Estimated by a model fitted to DFT

ML-r2SCAN+rVV10 gives P63/mcm Ta5N6 (0001)/P6/mmm ZrB2 (10-11) a work of separation W_sep of 3.14 J m-2. ML-r2SCAN+rVV10 gives Pm-3m NdB6 (111)/Pnma Li3PO4 (100) (remark: this method failed a lab check: work of separation) a work of separation W_sep of 0.74 J m-2. ML-r2SCAN+rVV10 predicts that Pm-3m HoTl (110)/Fm-3m MgO (100) (remark: this method failed a lab check: work of separation) has a work of separation W_sep of 0.76 J m-2. ML-r2SCAN+rVV10 predicts that P21/m HfTe3 (001)/Pm-3n Mo3Si (110) has a work of separation W_sep of 2.71 J m-2. ML-r2SCAN+rVV10 predicts that P63mc MoN (10-10)/P4/nmm NdSF (001) (remark: this method failed a lab check: work of separation) has a work of separation W_sep of 1.24 J m-2. ML-r2SCAN+rVV10 predicts that P63/mcm Hf5Al3N (10-10)/Pm-3m CoAl (110) has a work of separation W_sep of 3.74 J m-2. ML-r2SCAN+rVV10 gives Im-3m Mo (100)/I41/a BaWO4 (001) (remark: this method failed a lab check: work of separation) a work of separation W_sep of 1.59 J m-2. ML-r2SCAN+rVV10 predicts that Fm-3m ZrN (100)/Cmcm InBr (010) (remark: this method failed a lab check: work of separation) has a work of separation W_sep of 0.97 J m-2. ML-r2SCAN+rVV10 gives P63/mmc Pt2Si3(0001) on P63/mcm Hf5Ge3(0001) a work of separation W_sep of 3.38 J m-2. ML-r2SCAN+rVV10 predicts that Fm-3m Cu (100)/P-3m1 CaMg2N2 (0001) (remark: this method failed a lab check: work of separation) has a work of separation W_sep of 1.34 J m-2. ML-r2SCAN+rVV10 predicts that Fd-3m LaPt2 (110)/R-3m KLaTe2 (11-20) (remark: this method failed a lab check: work of separation) has a work of separation W_sep of 1.28 J m-2. ML-r2SCAN+rVV10 predicts that the TaN-ended ε-TaN-structured TaN (0001)–Ni (111) interface (remark: this method has passed no lab check, and failed one on pairs that react) has a work of separation W_sep of 2.8 J m-2.